Surrogate-model predictions

At the surrogate HSE06 level, interstitial Ni and As on the Sc sublattice on neighbouring sites in cubic Sc2O3 (remark: shallow levels aren't counted) shows a transition level below conduction band (+3/+2) of 3.26 eV. At the ML-estimated HSE06 level, one O atom in place of a host N atom next to Cd at a site normally held by Al in wurtzite AlN [P63mc] shows a stabilization energy of the pair in Cd_Al(-1) + O_N(+1) → Cd_Al–O_N(0) of 1.14 eV.